All values below are estimates from a machine-learned model of what the named method would give, not calculations or measurements. Some random noise has been added.

As for an interstitial Zr atom and a single P atom replacing O side by side in θ-Al2O3, the neutral complex binding energy with estimated HSE06 comes out at about 5.1 eV.
We report the estimated HSE06 neutral-state binding energy for one H atom in place of a host P atom and the La_In substitutional defect in adjacent positions in the InP lattice as about 0.49 eV.
This section concerns Cu2O containing Sb substituting for O and the Co_i defect as nearest neighbours, whose neutral binding energy (referenced to the two isolated neutral defects, positive if pairing is favoured) in estimated HSE06 is about 1.7 eV.
Modelling zinc-blende AlAs containing the Sb-on-As substitution and the Li interstitial as nearest neighbours with estimated HSE06, one finds that the neutral binding energy (referenced to the two isolated neutral defects, positive if pairing is favoured) is 0.21 eV.
With estimated HSE06, the defect-pair binding energy (all species neutral, positive for attraction) for substitutional Ta on the Ge site and C at an interstitial site in adjacent positions in the quartz-type GeO2 lattice is 2.67 eV.
